Calculated results with some random noise added

{"formula": "monoclinic ZrO2", "sg": "P21/c", "case": "Hf_Zr-H_i complex", "xc": "approximate HSE06", "binding energy evaluated at the conduction band's bottom [eV]": 0.31}
{"formula": "wurtzite ZnO", "sg": "P63mc", "case": "1NN complex of a single Na atom replacing Zn with one Li atom in an interstitial position", "xc": "approximate HSE06", "remark": "a level of Na_Zn may be missing", "binding energy of the neutral pair [eV]": 3.18}
{"formula": "HfO2", "sg": "Pca21", "case": "Al on Hf's site next to Ti on Hf's site", "xc": "approximate HSE06", "binding energy for all-neutral constituents [eV]": 0.29}
{"formula": "4H-SiC", "case": "Sc_Si-Si_C pair", "xc": "approximate HSE06", "remark": "Sc_Si–Si_C(+4) may not be converged", "binding energy associated with Sc_Si(0) + Si_C(+1) + 3 h⁺ → Sc_Si–Si_C(+4) [eV]": 3.31}
{"formula": "alpha-Al2O3", "sg": "R-3c", "case": "complex of C at an O site and a Cu atom at an interstitial site", "xc": "approximate HSE06", "remark": "the host may rearrange around C_O–Cu_i(+3); a level of C_O–Cu_i may be missing", "binding energy (positive if they attract) (C_O(+2) + Cu_i(+1) → C_O–Cu_i(+3)) [eV]": 0.85}
{"formula": "bixbyite Y2O3", "case": "Al-on-Y substitution and the Al_Y substitutional defect on neighbouring sites", "xc": "approximate HSE06", "binding energy (positive if they attract) (Al_Y(0) + Al_Y(0) → Al_Y–Al_Y(0)) [eV]": 0.15}
{"formula": "wurtzite AlN", "sg": "P63mc", "case": "first-neighbour pair formed by the C_N substitutional defect and a vacancy left by a missing Al atom", "xc": "approximate HSE06", "remark": "C_N–v_Al can rearrange into a lower defect; v_Al can rearrange into a lower defect", "defect-pair binding energy for C_N(-1) + v_Al(-1) → C_N–v_Al(-2) [eV]": 0.56}
{"formula": "wurtzite GaN", "sg": "P63mc", "case": "single Ga vacancy and a single N vacancy on neighbouring sites", "xc": "approximate HSE06", "energy released by the reaction v_Ga(+1) + v_N(+2) → v_Ga–v_N(+3) [eV]": 2.24}
{"formula": "monoclinic Ga2O3", "case": "Cl_O-Mg_Ga pair", "xc": "approximate HSE06", "complex binding energy, Cl_O(+1) + Mg_Ga(0) → Cl_O–Mg_Ga(+1) [eV]": 0.44}
{"formula": "SiGe, ordered as zinc blende (the real alloy is random)", "case": "single Si vacancy adjacent to the P-on-Ge substitution", "xc": "approximate HSE06", "binding energy of the pair in charge state -1 [eV]": 1.23}